Output of a DFT surrogate for possibly hypothetical materials (not first-principles results)

crystal	space group	method	remark	result
tetragonal SnAl2MgN4(102)	I-42m	ML-r2SCAN	-	ionization potential 5.04 eV
amorphous Ta oxynitride with 62% N	-	ML-r2SCAN+rVV10	a learned potential made the glass	density 9.19 g/cm³